| Compound | Space group | Functional | Ratio of absorption cross-section to particle volume for a small sphere suspended in water at wavelengths of 700 to 1350 nm [μm²/μm³] |
|---|---|---|---|
| orthorhombic RhPtGa4Al2 | P21212 | ML-r2SCAN meta-GGA | 5.0 |
| hexagonal BaCo2Ge6Al3 | P6/mmm | ML-r2SCAN meta-GGA | 3.4 |
| hexagonal Sn4Cu6Ba | P-6 | ML-r2SCAN meta-GGA | 3.6 |
| orthorhombic ZnPd5Y4P6 | Immm | ML-r2SCAN meta-GGA | 7.0 |
| tetragonal ZnZrAs2 | P4/nmm | ML-r2SCAN meta-GGA | 4.4 |
| MgInAg3Au8 | P41212 | ML-r2SCAN meta-GGA | 1.7 |
| BiHfS2 | R-3m | ML-r2SCAN meta-GGA | 10 |
| monoclinic Sn2Pd2Ce | P21/m | ML-r2SCAN meta-GGA | 6.2 |
| Sn2Cr9 | C2/m | ML-r2SCAN meta-GGA | 4.0 |
| orthorhombic AgGePdPt | Fmmm | ML-r2SCAN meta-GGA | 5.1 |
| tetragonal GaNi3Ba2Si4 | P-4m2 | ML-r2SCAN meta-GGA | 7.3 |
| orthorhombic Al4PdIrSr2 | Amm2 | ML-r2SCAN meta-GGA | 6.2 |
| monoclinic Bi4Ag2Sc3 | C2/m | ML-r2SCAN meta-GGA | 4.3 |
| tetragonal SnMn2LuBa4O12 | I4/mmm | ML-r2SCAN meta-GGA | 4.0 |
| La2PdCo4Ge3 | P-4m2 | ML-r2SCAN meta-GGA | 5.4 |
| orthorhombic Al10Hf7 | Cmce | ML-r2SCAN meta-GGA | 4.9 |
| orthorhombic VTaSe10 | Cmcm | ML-r2SCAN+rVV10 | 4.8 |
| tetragonal Pt2Gd5Sb | I4/mcm | ML-r2SCAN meta-GGA | 6.5 |
| monoclinic In4V10Mn2Sr | C2/m | ML-r2SCAN meta-GGA | 4.2 |
| Y7ScBSe4S3 | I4/m | ML-r2SCAN meta-GGA | 15 |
| YIrAl | P-3 | ML-r2SCAN meta-GGA | 5.3 |
| tetragonal Sc8Zn6InTeRhAu8 | P4/nmm | ML-r2SCAN meta-GGA | 5.4 |
| tetragonal Pd3CuMn4Zr8 | P4/mmm | ML-r2SCAN meta-GGA | 5.2 |
| orthorhombic AuY3C | Cmcm | ML-r2SCAN meta-GGA | 7.1 |